Machine-learning estimates, not calculations

Within ML-predicted r2SCAN+rVV10, La₂BiO₂ (101) [I4/mmm] on an OsAs₂ (010) [Pnnm] substrate (remark: this method failed a lab check: work of separation) is found to have an interfacial work of separation of 1.29 J m-2.

Within ML-predicted r2SCAN+rVV10, ruthenium disulfide (100) [Pa3̄] on a barium oxide (100) [Fm3̄m] substrate is found to have an interfacial work of separation of 0.66 J m-2.

Within ML-predicted r2SCAN+rVV10, copper tantalum telluride (100) [P4̄3m] on a magnesium oxide (100) [Fm3̄m] substrate is found to have an interfacial work of separation of 0.61 J m-2.

Pt₃Ge (112) [I4/mcm] on a strontium pyroniobate (010) [Cmc2₁] substrate was studied in ML-predicted r2SCAN+rVV10 (remark: this method failed a lab check: work of separation), where its interfacial work of separation equals 0.91 J m-2.